Calculated results with some random noise added

Task: estimate the approximate HSE result for a N_O-Sr_Zr pair in monoclinic zirconia [P21/c] (remark: N_O–Sr_Zr(0) has rearranged away from the named sites; the host may rearrange around N_O–Sr_Zr(0)).
Answer: charge-state transition level (2+/0) under the CBM 3.37 eV